According to ML-r2SCAN meta-GGA, Ta$_2$HgN (space group P6$_3$/mmc, No. 194) has a predicted band gap E$_g$ of 0.00 eV.
At the ML-r2SCAN+rVV10 level, NaF (001) covered by Be (0001) (remark: this method failed a lab check) shows a separation work of 0.24 J/m².
At the ML-r2SCAN meta-GGA level, Y$_6$Ti$_{17}$O$_{43}$ (space group F-43m, No. 216) shows a conduction-band effective mass of 4.2 mₑ.
According to ML-HSE06 hybrid DFT, LaMg2PN4 (space group I-42m) has an electronic dielectric constant of 5.12.
According to ML-r2SCAN+rVV10 with HSE06 band edges, the Pd$_{\mathrm{Se}}$ defect in GaSe$_2$ (space group P1, No. 1) (remark: further charges may be stable) has a (0/1+) charge transition level above the VBM of 0.38 eV.
At the ML-r2SCAN+rVV10 level, Mg$_7$Zn$_{16}$GeS$_{24}$ (space group Pm, No. 6) (temperature: 300) shows a directionally averaged lattice thermal conductivity κ$_l$ at 300 K for a monoisotopic composition (Peierls–Boltzmann equation, r2SCAN) of 5.8 W/m-K.
According to ML-RPBE, the Mg$_5$TiNb$_{10}$Ga$_3$ (010) surface (space group P2/c, No. 13) has a ΔE_N (RPBE) of -1.73 eV.
At the ML-r2SCAN meta-GGA level, Rh2PdIn3 (space group P-3m1) shows an enthalpy of formation of -0.50 eV per atom.
At the ML-RPBE level, the V$_4$SiBi$_4$ (100) surface (space group P-4m2, No. 115) shows a ΔE_O (RPBE) of -0.80 eV.
At the ML-HSE06 hybrid DFT level, the Ga$_{\mathrm{Hg}}$ defect in Ni$_3$HgO$_4$ (space group Cmmm, No. 65) (remark: further charges may be stable) shows a (0/1+) charge transition level above the VBM of 1.60 eV.
At the ML-r2SCAN meta-GGA level, the (001) surface of Y4Mg9In3Ag3As (space group P1) shows a γ$_{surf}$ of 0.94 J/m².
At the ML-DFT (PBEsol) level, the InHf$_6$N$_3$ (20-1) surface (space group P2$_1$/m, No. 11) shows a WF of 4.19 eV.
At the ML-r2SCAN with HSE06 band edges level, O on H's site in WReON3H2 (space group Pm) (in the growth that favours it most) (remark: further charges may be stable) shows a defect formation energy E^f for a mid-gap Fermi level of 1.85 eV.
According to ML-r2SCAN with HSE06 band edges, a Mo$_2$N contact to ZnS (001) (remark: this method failed a lab check) has an electron Schottky barrier of 1.34 eV.
According to an ML model of a learned potential, La–Si–Al–O glass (25.8 at.% La, 7.3 at.% Si, 5.4 at.% Al and 61.5 at.% O) has a density of 5.26 g/cm3.
At the ML model of a dielectric-dependent hybrid+SOC level, LaScO3/SrHfO3 on BiIn0.75Lu0.25O3(001) (remark: this method failed a lab check) shows a valence band step from SrHfO$_3$ to LaScO$_3$ of 0.53 eV.